Machine-learning estimates, not calculations

We ran surrogate HSE06 on the B-on-C substitution paired with Cd substituting for C at nearest-neighbour distance in diamond and found that its stabilization energy of the pair in B_C(-1) + Cd_C(+1) + h⁺ → B_C–Cd_C(+1) is 2.95 eV.